Surrogate-model predictions

According to surrogate r2SCAN+rVV10, P42/mnm MoO2(101) on P63/mmc AgCoO2(0001) (remark: this method failed a lab check: work of separation) has a work of separation of 1.58 J/m².

At the surrogate r2SCAN+rVV10 level, the tetragonal Pr₂O₂Te(101)/tetragonal BaTiO₃(100) interface shows a work of separation of 1.63 J/m².

At the surrogate r2SCAN+rVV10 level, the tetragonal V₈N(100)/trigonal Ta₂C(011̄1) interface shows a work of separation of 4.98 J/m².

According to surrogate r2SCAN+rVV10, the rutile RuO₂(100)/rock-salt InTe(111) interface has a work of separation of 1.47 J/m².

According to surrogate r2SCAN+rVV10, the cubic AlAs(100)/hexagonal ScAl₃C₃(0001) interface has a work of separation of 2.81 J/m².

At the surrogate r2SCAN+rVV10 level, the cubic Fe₄N(110)/cubic ZnS(110) interface (remark: this method failed a lab check: work of separation) shows a work of separation of 2.18 J/m².

According to surrogate r2SCAN+rVV10, the MAX-phase Ti₂GaN(101̄1)/cubic MgSe(100) interface (remark: this method failed a lab check: work of separation) has a work of separation of 1.01 J/m².

According to surrogate r2SCAN+rVV10, the RhSi(110)–Pb(111) interface (remark: this method has passed no lab check, and failed one on pairs that react) has a work of separation of 1.34 J/m².

At the surrogate r2SCAN+rVV10 level, the fcc Co(110)/β-W(100) interface shows a work of separation of 5.29 J/m².

According to surrogate r2SCAN+rVV10, the hexagonal WN(101̄2)/fcc Au(100) interface has a work of separation of 3.86 J/m².

At the surrogate r2SCAN+rVV10 level, I-4 Ni3P(110) on Fm-3m PbS(110) (remark: this method failed a lab check: work of separation) shows a work of separation of 1.3 J/m².

At the surrogate r2SCAN+rVV10 level, the tetragonal ZrO₂(100)/cubic BaF₂(110) interface shows a work of separation of 0.98 J/m².